These calculated values have been blurred a little, so none is exact

| Formula | Space group | Case | Functional | Binding energy (positive if they attract) (between neutral defects) [eV] |
|---|---|---|---|---|
| monoclinic ordered Hf₀.₅Zr₀.₅O₂ | Pc | defect pair of fluorine substituting for oxygen and carbon substituting for oxygen (FO–CO), long-range-ordered alloy | approximate HSE06 | 2.5 |